Fe2ThP2 (I4/mmm, No. 139) by ML-r2SCAN -> volumetric mass density 8.69 g/cm^3
W3SnCu4CrTa3O28 (R-3, No. 148) by ML-r2SCAN -> volumetric mass density 6.81 g/cm^3